Machine-learning estimates, not calculations

Task: estimate the surrogate r²SCAN+rVV10 result for I4/mmm TiAl3(101) on P4/nmm CuMnAs(100).
Answer: work of separation W$_{sep}$ 2.8 J/m^2

Q: What does surrogate r²SCAN+rVV10 give for Pt(111) [Fm$\bar{3}$m] deposited on CaAg(010) [Cmcm]?
A: The work of separation W$_{sep}$ is 3.1 J/m^2.

Task: estimate the surrogate r²SCAN+rVV10 result for Pd$_2$B(010) [Pnnm] deposited on Fe(100) [Im$\bar{3}$m].
Answer: work of separation W$_{sep}$ 3.8 J/m^2

Q: What does surrogate r²SCAN+rVV10 give for CoGa$_3$(111) [P4$_2$/mnm] deposited on HfB$_2$(10$\bar{1}$1) [P6/mmm]?
A: The work of separation W$_{sep}$ is 2.7 J/m^2.

Task: estimate the surrogate r²SCAN+rVV10 result for P63/mmc TaS2(0001) on P42/mnm ZnF2(101) (remark: this method failed a lab check: work of separation).
Answer: work of separation W$_{sep}$ 0.3 J/m^2

Task: estimate the surrogate r²SCAN+rVV10 result for Cmcm Ta3N5(001) on P-3m1 ZrSe2(0001).
Answer: work of separation W$_{sep}$ 0.6 J/m^2

Q: What does surrogate r²SCAN+rVV10 give for TaN(100) [Fm$\bar{3}$m] deposited on YbIn(100) [Pm$\bar{3}$m]?
A: The work of separation W$_{sep}$ is 1.6 J/m^2.

Q: What does surrogate r²SCAN+rVV10 give for FeAl$_6$(001) [Cmcm] deposited on Ge(110) [Fd$\bar{3}$m] (remark: this method failed a lab check: work of separation)?
A: The work of separation W$_{sep}$ is 1.8 J/m^2.

Q: What does surrogate r²SCAN+rVV10 give for Au(100) [Fm$\bar{3}$m] deposited on SrNbO$_3$(101) [Pnma]?
A: The work of separation W$_{sep}$ is 2 J/m^2.

Q: What does surrogate r²SCAN+rVV10 give for PtSi(101) [Pnma] deposited on Co(100) [Fm$\bar{3}$m]?
A: The work of separation W$_{sep}$ is 3.6 J/m^2.

Q: What does surrogate r²SCAN+rVV10 give for TaN(11$\bar{2}$0) [P$\bar{6}$2m] deposited on SrMg$_2$N$_2$(10$\bar{1}$1) [P$\bar{3}$m1] (remark: this method failed a lab check: work of separation)?
A: The work of separation W$_{sep}$ is 1.4 J/m^2.

Q: What does surrogate r²SCAN+rVV10 give for HoAs(100) [Fm$\bar{3}$m] deposited on In(101) [I4/mmm]?
A: The work of separation W$_{sep}$ is 0.9 J/m^2.

Task: estimate the surrogate r²SCAN+rVV10 result for Sb$_2$Te(0001) [P$\bar{3}$m1] deposited on Mg$_2$Ge(111) [Fm$\bar{3}$m] (remark: this method failed a lab check: work of separation).
Answer: work of separation W$_{sep}$ 0.7 J/m^2

Task: estimate the surrogate r²SCAN+rVV10 result for Im-3 IrAs3(110) on Pnnm CaCl2(010).
Answer: work of separation W$_{sep}$ 0.6 J/m^2

Q: What does surrogate r²SCAN+rVV10 give for Pt(111) [Fm$\bar{3}$m] deposited on MgTi$_2$O$_5$(001) [Cmcm] (remark: this method failed a lab check: work of separation)?
A: The work of separation W$_{sep}$ is 1.2 J/m^2.

Task: estimate the surrogate r²SCAN+rVV10 result for TlF(100) [Pbcm] deposited on ZnO(10$\bar{1}$0) [P6$_3$mc].
Answer: work of separation W$_{sep}$ 0.6 J/m^2

Q: What does surrogate r²SCAN+rVV10 give for Fm-3m Co2FeAl(110) on F-43m ErAuSn(110) (remark: this method failed a lab check: work of separation)?
A: The work of separation W$_{sep}$ is 2.9 J/m^2.

Task: estimate the surrogate r²SCAN+rVV10 result for Ti$_3$Se$_4$(11$\bar{2}$0) [P6$_3$/m] deposited on Ti$_3$AlN(110) [Pm$\bar{3}$m].
Answer: work of separation W$_{sep}$ 2.1 J/m^2

Task: estimate the surrogate r²SCAN+rVV10 result for Cu(111) on a ruthenium diboride-type RuB$_2$(110) substrate (remark: this method has passed no lab check, and failed one on pairs that react).
Answer: work of separation W$_{sep}$ 3.4 J/m^2

Q: What does surrogate r²SCAN+rVV10 give for NiB(010) [Cmcm] deposited on RbBr(100) [Fm$\bar{3}$m] (remark: this method failed a lab check: work of separation)?
A: The work of separation W$_{sep}$ is 0.4 J/m^2.

Task: estimate the surrogate r²SCAN+rVV10 result for LaRh(001) [Cmcm] deposited on NiAl(110) [Pm$\bar{3}$m].
Answer: work of separation W$_{sep}$ 2.5 J/m^2

Task: estimate the surrogate r²SCAN+rVV10 result for Ir(001) on an anti-rutile-type Ti$_2$N(101) substrate (remark: this method has passed no lab check, and failed one on pairs that react).
Answer: work of separation W$_{sep}$ 4.6 J/m^2

Task: estimate the surrogate r²SCAN+rVV10 result for YbPd(110) [Pm$\bar{3}$m] deposited on AlF$_3$(10$\bar{1}$4) [R$\bar{3}$c] (remark: this method failed a lab check: work of separation).
Answer: work of separation W$_{sep}$ 1.5 J/m^2

Q: What does surrogate r²SCAN+rVV10 give for In(101) on a molybdite-type MoO$_3$(100) substrate (remark: this method failed a lab check: a work of adhesion's change between two substrates)?
A: The work of separation W$_{sep}$ is 0.8 J/m^2.

Task: estimate the surrogate r²SCAN+rVV10 result for C2/m TaTe2(20-1) on Pm-3m TiRe(111).
Answer: work of separation W$_{sep}$ 2.1 J/m^2

Q: What does surrogate r²SCAN+rVV10 give for TaP(101) [I4$_1$md] deposited on GeS(100) [Pnma] (remark: this method failed a lab check: work of separation)?
A: The work of separation W$_{sep}$ is 0.9 J/m^2.

Q: What does surrogate r²SCAN+rVV10 give for P63/mmc AuSn(10-10) on P63/mmc Zr(0001)?
A: The work of separation W$_{sep}$ is 2.9 J/m^2.

Task: estimate the surrogate r²SCAN+rVV10 result for Ba$_2$BiSbO$_6$(10$\bar{1}$4) [R$\bar{3}$] deposited on KLuS$_2$(10$\bar{1}$4) [R$\bar{3}$m].
Answer: work of separation W$_{sep}$ 0.9 J/m^2

Task: estimate the surrogate r²SCAN+rVV10 result for Pb(111) on V-ended V3Si(001) (A15 structure) (remark: this method has passed no lab check, and failed one on pairs that react).
Answer: work of separation W$_{sep}$ 2.1 J/m^2

Q: What does surrogate r²SCAN+rVV10 give for ZrRh$_3$(100) [Pm$\bar{3}$m] deposited on YSi$_2$(103) [I4$_1$/amd]?
A: The work of separation W$_{sep}$ is 5.3 J/m^2.

Q: What does surrogate r²SCAN+rVV10 give for PdAs$_2$(110) [Pa$\bar{3}$] deposited on ZnTe(110) [F$\bar{4}$3m] (remark: this method failed a lab check: work of separation)?
A: The work of separation W$_{sep}$ is 1 J/m^2.

Task: estimate the surrogate r²SCAN+rVV10 result for Tm(0001) [P6$_3$/mmc] deposited on NbBO$_4$(110) [I4$_1$/amd] (remark: this method failed a lab check: work of separation).
Answer: work of separation W$_{sep}$ 3.2 J/m^2